These calculated values have been blurred a little, so none is exact

4H-SiC (P63mc), As on Si's site next to Cl on C's site by approximate hybrid DFT (HSE06) -> pairing energy for (As(Si)–Cl(C))³⁺ from As(Si)⁺ + Cl(C)²⁺ (positive if bound) -0.47 eV
monoclinic Al₂O₃ (C2/m, No. 12), interstitial Pt (Ptᵢ) diffusion, θ-phase, q=0 by approximate DFT (r2SCAN) -> energy barrier for migration along [0 1 0] 0.95 eV